Machine-learning estimates for materials that may not exist

At the ML-HSE06 hybrid DFT level, In₃SbCl₆ (P2₁/c) shows a predicted Eg of 2.58 eV.

At the ML-r2SCAN meta-GGA level, the (201) Ni₁₆Ga₆Cd₃La₁₀Li₃ surface (P4̄m2) shows a surface formation energy of 1.04 J m⁻².

According to ML-r²SCAN+rVV10 with HSE06 band edges, an interstitial Ru atom in Al₂InAs₃ (Cc) (in the growth environment that most promotes this defect) (remark: further charges may be stable) has an energy of defect formation with the Fermi level at the gap centre of 3.19 eV.

According to ML-r2SCAN meta-GGA, the WRh₃/Si(111) metal-semiconductor junction has an interfacial energy of -1.08 J m⁻².